{"compound": "P-3m1 Ta2C(01-11)/R-3m Ba3V2O8(0001) stack", "method": "ML-r²SCAN+rVV10 with HSE06 band edges", "remark": "this method failed a lab check", "φ_Bn [eV]": 0.55}
{"compound": "Pmmn Cu3Al(100)/Pbcm CaNb2O4(011) stack", "method": "ML-r²SCAN+rVV10 with HSE06 band edges", "remark": "this method failed a lab check", "φ_Bn [eV]": 1.74}
{"compound": "R32 Ni3Se2(10-11)/I-42m Cu2HgGeS4(001) stack", "method": "ML-r²SCAN+rVV10 with HSE06 band edges", "remark": "this method failed a lab check", "φ_Bn [eV]": 0.28}
{"compound": "P42/mnm MoO2(100) on Fm-3m LiCl(100)", "method": "ML-r²SCAN+rVV10 with HSE06 band edges", "remark": "this method failed a lab check", "φ_Bn [eV]": 5.52}
{"compound": "Im-3m Li(100)/Pnma Ca2Si(011) stack", "method": "ML-r²SCAN+rVV10 with HSE06 band edges", "remark": "this method failed a lab check", "φ_Bn [eV]": 0.21}
{"compound": "P6_3/mmc MnSb(10-10)/R-3c TeO3(01-12) stack", "method": "ML-r²SCAN+rVV10 with HSE06 band edges", "remark": "this method failed a lab check", "φ_Bn [eV]": -0.10}
{"compound": "Fd-3m YRh2(100)/P-3m1 Nd2O3(0001) stack, fit 2", "method": "ML-r²SCAN+rVV10 with HSE06 band edges", "remark": "this method failed a lab check; 4f levels left out", "φ_Bn [eV]": 1.83}
{"compound": "I4/m Hf5Te4(100) on Fm-3m Mg2Sn(111)", "method": "ML-r²SCAN+rVV10 with HSE06 band edges", "remark": "this method failed a lab check", "φ_Bn [eV]": 0.18}
{"compound": "Pnma Cr3C2(001) on P63/mmc GaSe(0001), fit 2", "method": "ML-r²SCAN+rVV10 with HSE06 band edges", "remark": "this method failed a lab check", "φ_Bn [eV]": 0.68}
{"compound": "R-3m As(0001)/P-6m2 GaSe(0001) stack", "method": "ML-r²SCAN+rVV10 with HSE06 band edges", "remark": "this method failed a lab check", "φ_Bn [eV]": 0.67}
{"compound": "Fm-3m Pt(111) on I4/mmm Sr3Ti2O7(001)", "method": "ML-r²SCAN+rVV10 with HSE06 band edges", "remark": "this method failed a lab check", "φ_Bn [eV]": 0.98}
{"compound": "Fm-3m Th(111)/F-43m ScPtSb(110) stack", "method": "ML-r²SCAN+rVV10 with HSE06 band edges", "remark": "this method failed a lab check", "φ_Bn [eV]": 0.76}
{"compound": "P21/m MoTe2(001) on P4mm PbTiO3(100)", "method": "ML-r²SCAN+rVV10 with HSE06 band edges", "remark": "this method failed a lab check", "φ_Bn [eV]": 1.86}
{"compound": "Pnma ZrGe(110)/P-42_1m BaSe3(101) stack", "method": "ML-r²SCAN+rVV10 with HSE06 band edges", "remark": "this method failed a lab check", "φ_Bn [eV]": 0.83}
{"compound": "P6_3/mmc AuSn(10-10)/F-43m BP(110) stack", "method": "ML-r²SCAN+rVV10 with HSE06 band edges", "remark": "this method failed a lab check", "φ_Bn [eV]": 1.36}
{"compound": "P4_2/mnm MoO2(100)/P-42_1m BaS3(001) stack", "method": "ML-r²SCAN+rVV10 with HSE06 band edges", "remark": "this method failed a lab check", "φ_Bn [eV]": 1.43}
{"compound": "R-3m Y2C(10-14)/Fd-3m La2Sn2O7(100) stack", "method": "ML-r²SCAN+rVV10 with HSE06 band edges", "remark": "this method failed a lab check", "φ_Bn [eV]": 0.09}
{"compound": "Fm-3m Pd(100) on P4/nmm CaHCl(001)", "method": "ML-r²SCAN+rVV10 with HSE06 band edges", "remark": "this method failed a lab check", "φ_Bn [eV]": 2.18}
{"compound": "Fm-3m Ir(110)/Pnma LaInO3(100) stack", "method": "ML-r²SCAN+rVV10 with HSE06 band edges", "remark": "this method failed a lab check", "φ_Bn [eV]": 1.84}
{"compound": "Pnma PtSi(101)/Fd-3m Ca2Ta2O7(110) stack", "method": "ML-r²SCAN+rVV10 with HSE06 band edges", "remark": "this method failed a lab check", "φ_Bn [eV]": 1.60}
{"compound": "Fm-3m CoSi2(110) on P-3m1 La2O2Se(01-11)", "method": "ML-r²SCAN+rVV10 with HSE06 band edges", "remark": "this method failed a lab check", "φ_Bn [eV]": 1.45}
{"compound": "P4/nmm InBi(102)/4H SiC(11-20) stack", "method": "ML-r²SCAN+rVV10 with HSE06 band edges", "remark": "this method failed a lab check", "φ_Bn [eV]": 1.69}
{"compound": "I4/mcm Mo5Ge3(101) on Fd-3m Gd2Ti2O7(110)", "method": "ML-r²SCAN+rVV10 with HSE06 band edges", "remark": "this method failed a lab check; 4f levels left out", "φ_Bn [eV]": 0.73}
{"compound": "P-6m2 MoP(0001)/P-1 Fe3Al2Si3(001) stack", "method": "ML-r²SCAN+rVV10 with HSE06 band edges", "remark": "this method failed a lab check", "φ_Bn [eV]": 0.80}
{"compound": "P-3m1 Ag2F(10-10) on P63/mmc CuScO2(11-20), fit 2", "method": "ML-r²SCAN+rVV10 with HSE06 band edges", "remark": "this method failed a lab check", "φ_Bn [eV]": 2.88}
{"compound": "Fm-3m NiSi2(111) on P42/mnm GeO2(110)", "method": "ML-r²SCAN+rVV10 with HSE06 band edges", "remark": "this method failed a lab check", "φ_Bn [eV]": 0.31}
{"compound": "Fm-3m Au(110)/Pmn2_1 Cu2HgSiS4(010) stack", "method": "ML-r²SCAN+rVV10 with HSE06 band edges", "remark": "this method failed a lab check", "φ_Bn [eV]": 0.54}
{"compound": "Fm-3m Ir2P(110)/P6_3/mmc Na3P(10-10) stack, fit 3", "method": "ML-r²SCAN+rVV10 with HSE06 band edges", "remark": "this method failed a lab check", "φ_Bn [eV]": 0.09}
{"compound": "Pbcn Mo2C(111)/Fdd2 Os3P4(010) stack", "method": "ML-r²SCAN+rVV10 with HSE06 band edges", "remark": "this method failed a lab check", "φ_Bn [eV]": 0.41}
{"compound": "Pm-3m LaCd(110)/I-4 ZnGa2S4(100) stack", "method": "ML-r²SCAN+rVV10 with HSE06 band edges", "remark": "this method failed a lab check", "φ_Bn [eV]": 0.97}
{"compound": "P63/mmc Pm(0001) on Pnma ScAlO3(100)", "method": "ML-r²SCAN+rVV10 with HSE06 band edges", "remark": "this method failed a lab check; 4f levels left out", "φ_Bn [eV]": 1.71}
{"compound": "Fm-3m Co2MnGa(100)/Fm-3m CaO(100) stack", "method": "ML-r²SCAN+rVV10 with HSE06 band edges", "remark": "this method failed a lab check", "φ_Bn [eV]": 1.91}